Machine-learning estimates, not calculations

compound & symmetry & case & functional & remark & result \\
\hline
m-HfO2 & - & complex of a Cu interstitial and a missing O atom (Cu_i–v_O) & surrogate HSE06 & - & binding energy for (v_O–Cu_i)• formed from v_O× + Cu_i• (> 0 is attractive) 1.59 eV \\
rutile (TiO2) & - & complex of a H interstitial and Fe substituting for Ti (H_i–Fe_Ti) & ML-estimated HSE06 & - & binding energy for (Fe_Ti–H_i)′ formed from Fe_Ti′′ + H_i• (> 0 is attractive) 0.28 eV \\
2H-MoS2 & - & complex of Zr substituting for Mo and Ti substituting for Mo (ZrMo–TiMo) & estimated HSE06 & shallow levels aren't counted & (-/2-) CTL above the VBM 0.17 eV \\
monoclinic ZrO2 & P21/c & Ta on Zr's site next to interstitial Li & estimated HSE06 & - & binding energy for neutral pair from neutral constituents (> 0 is attractive) 0.31 eV \\
diamond-cubic Ge & - & complex of a Cl interstitial and As on a lattice site (Cl_i–As_Ge) & estimated HSE06 & - & binding energy for (As_Ge–Cl_i)× formed from As_Ge• + Cl_i× + e⁻ (> 0 is attractive) 0.62 eV \\
GaSb-I & - & complex of Y substituting for Ga and Be substituting for Ga (YGa–BeGa) & ML-HSE06 & - & binding energy for (Be_Ga–Y_Ga)′ formed from Be_Ga′ + Y_Ga× (> 0 is attractive) 0.12 eV \\
α-quartz SiO2 & - & complex of Ga substituting for Si and Fe substituting for Si (GaSi–FeSi) & estimated HSE06 & - & binding energy for E_F = E_v + E_g/2 (> 0 is attractive) -1.11 eV \\
bixbyite Sc2O3 & - & Ta_i diffusion, 5+ charge state & ML-r²SCAN & - & migration barrier 2.57 eV \\
ZrSiO4 & I41/amd & Mg on Si's site next to Ti on Zr's site & surrogate HSE06 & - & binding energy for (Mg_Si–Ti_Zr)′′ formed from Mg_Si′′ + Ti_Zr× (> 0 is attractive) 0.5 eV \\
Si2N2O & Cmc21 & B migration by the interstitial mechanism, orthorhombic, charge +1 & ML-estimated r²SCAN & - & migration barrier 1.58 eV \\
α-Al2O3 & R-3c & complex of Y substituting for Al and Sn substituting for Al (YAl–SnAl) & estimated HSE06 & shallow levels aren't counted & (2-/3-) CTL above the VBM 8.1 eV \\
beta-Ga2O3 & C2/m & complex of Li substituting for Ga and K substituting for Ga (LiGa–KGa) & ML-predicted HSE06 & shallow levels aren't counted & (+/0) CTL above the VBM 0.96 eV \\
zinc-blende SiC & - & complex of a Cr interstitial and Au substituting for C (Cr_i–Au_C) & ML-predicted HSE06 & shallow levels aren't counted & (2+/+) CTL above the VBM 0.52 eV \\
HfZrO4 & Pc & Ge on Hf's site next to a vacancy of O, an ordered alloy & estimated HSE06 & shallow levels aren't counted & (-/2-) CTL above the VBM 4.46 eV \\
MgO & Fm-3m & complex of Sn substituting for Mg and Ga substituting for O (SnMg–GaO) & ML-estimated HSE06 & - & binding energy for p-type limit, E_F = E_v (> 0 is attractive) -2.92 eV \\
zinc-blende GaAs & - & complex of a Mn interstitial and Zn substituting for Ga (Mn_i–Zn_Ga) & surrogate HSE06 & - & binding energy for (Zn_Ga–Mn_i)′ formed from Zn_Ga′ + Mn_i× (> 0 is attractive) 0.17 eV \\